Estimated by a model fitted to DFT

crystal; functional; remark; work of separation [J/m²]
MoP(10-10) on Y2Si2O7(110); estimated r²SCAN+rVV10; this method failed a lab check: work of separation; 0.69
Fm-3m Mg2Sn(110) on Fm-3m CdO(100); estimated r²SCAN+rVV10; -; 1.44
Pd2Ge(11-21) on SrAg5(0001); estimated r²SCAN+rVV10; -; 2.23
TbHg(110) on LiAlGe(110); estimated r²SCAN+rVV10; this method failed a lab check: work of separation; 1.6
LiZn(110) on HoRh(110); estimated r²SCAN+rVV10; -; 2.22
Pt(111) on V3Sn(100); estimated r²SCAN+rVV10; -; 4.97
P-6m2 WC(10-10) on Fm-3m Ag(111); estimated r²SCAN+rVV10; -; 2.35
P6422 TaSi2(10-10) on P21/m HfSe3(001); estimated r²SCAN+rVV10; this method failed a lab check: work of separation; 1.68